At the ML-r2SCAN level, Na2Te4O9 (P-1) shows an estimated band-gap energy of 3.47 eV.